Rough figures, taken from calculations and perturbed at random

Task: estimate the approximate HSE06 result for the Nb_Hf-N_i pair in monoclinic HfO2 (P21/c) (remark: Nb_Hf–N_i can rearrange into a lower defect; N_i can rearrange into a lower defect).
Answer: binding energy (positive if they attract) (Nb_Hf(+1) + N_i(+2) → Nb_Hf–N_i(+3)) -0.15 eV

Task: estimate the approximate HSE06 result for the C_O-Hf_Al pair in α-Al2O3 (remark: C_O–Hf_Al(+5) may not be converged; C_O–Hf_Al(+4) may not be converged; the host may rearrange around C_O–Hf_Al(+4); the host may rearrange around C_O–Hf_Al(+5)).
Answer: ε(+5/+4) − E_V 1.28 eV

Task: estimate the approximate HSE06 result for S substituting for O paired with Ga occupying one Si site at nearest-neighbour distance in α-quartz SiO2.
Answer: complex binding energy for total charge 0 2.11 eV

Task: estimate the approximate HSE06 result for the B_C–V_C complex in charge state +1 in 4H-SiC.
Answer: rate-limiting migration barrier (within the (0 0 1) plane) 5.26 eV